Surrogate-model predictions

V_{Ge}-mediated Hf_{Ge} diffusion in cubic Ge in No. 227 (diamond-cubic, q = -1) was studied in ML-estimated HSE06, where its migration barrier equals 1.75 eV.
Within ML-estimated HSE06, Cu migration by the interstitial mechanism in Si in Fd-3m (diamond-cubic, charge +2) is found to have a migration barrier of 0.38 eV.
V_{O}-mediated As_{O} diffusion in monoclinic HfO2 in No. 14 (monoclinic, q = +1) was studied in surrogate r2SCAN, where its migration barrier equals 2.84 eV.
Within estimated r2SCAN, Ga hopping between interstitial positions in cubic C in No. 227 (diamond-cubic, q = 0) is found to have a migration barrier of 3.11 eV.